ML-HSE gives Sn on In's site in Ba3InSe4Br (space group I4/mcm) (remark: further charges may be stable) a (+/0) defect level above the top of the valence band of 2.3 eV.
ML-RPBE predicts that the (014) surface of Ba2In3Ag7Rh4 (space group P21/m) has a CO adsorption energy (RPBE) of -1.9 eV.
ML-r2SCAN+rVV10 predicts that MoSSe monolayer (Se side down) contacted by TiN (110) has an unrelaxed W_sep of 1.1 J/m2.
ML-r2SCAN and r2SCAN+rVV10 gives Fr2YInCl6 (space group P1) a clamped-ion dielectric permittivity ε(∞) of 3.1.
ML-r2SCAN+U and PBEsol+U gives BiV3O10 (space group P-1) a clamped-ion dielectric permittivity ε(∞) of 6.8.
ML-r2SCAN+U predicts that Si and Ni on each other's sites in Ni2SiO4 (space group Fd-3m) (charge: 0) has a formation energy of a close antisite pair of 4.5 eV.
ML-r²SCAN gives amorphous germanium calcium oxynitride (Ge0.71Ca0.29O0.909N0.534) (remark: a learned potential made the glass) a formation energy per atom (ΔEf) of -1.8 eV per atom.
ML-r²SCAN gives Zr2TiSi2(210) surface (space group P4/mbm) a WF of 4.0 eV.
ML-r2SCAN+rVV10 gives Cs3Pb2Cl9 (space group P-3m1) a formation energy from the elements of -1.7 eV per atom.
ML-r2SCAN with HSE06 band edges gives the V_{O} defect in LaNb7O19 (space group P-6c2) (remark: further charges may be stable) a (+/0) defect level above the top of the valence band of 3.6 eV.
ML-r2SCAN+rVV10 gives amorphous Si0.58Sn0.23Ga0.19O1.91 (remark: a learned potential made the glass) an elastic modulus of 72 GPa.
ML-r²SCAN gives IrFe14Co (space group P4/nmm) an intraband plasma frequency of 5.0 eV.
ML-r²SCAN predicts that Ca3Mg7Y4 (space group C2/m) has an estimated energy band gap of 0.0 eV.
ML-r2SCAN+rVV10 predicts that Be5SeS4(11-20) surface (space group R3m) has an IP of 6.3 eV.
ML-r2SCAN+rVV10 with HSE06 band edges predicts that a Pt3Sn (111)/fluorite-type BaF2 (111) stack has an Ec − EF at the interface of 4.0 eV.
ML-HSE06 + spin-orbit coupling predicts that a Si/Al0.25Ga0.75As0.8125Sb0.1875 heterostructure on Si(001) (remark: this method failed a lab check) has a conduction band offset ΔEc (positive if lower in Si) of 0.4 eV.